Surrogate-model predictions

Im-3m Mo(110) on Pm-3m ScPt(111) was studied in estimated r2SCAN+rVV10, where its work of separation equals 3.5 J/m². Within estimated r2SCAN+rVV10, Os(10-10) [P6_3/mmc]/Mg3Sb2(10-11) [P-3m1] (remark: this method failed a lab check: work of separation) is found to have a work of separation of 2.33 J/m². Within estimated r2SCAN+rVV10, Pm-3n W(100) on Pm-3m TiTc(100) is found to have a work of separation of 6.05 J/m². PrPt2(111) [Fd-3m]/Tc(10-11) [P6_3/mmc] was studied in estimated r2SCAN+rVV10, where its work of separation equals 3.89 J/m².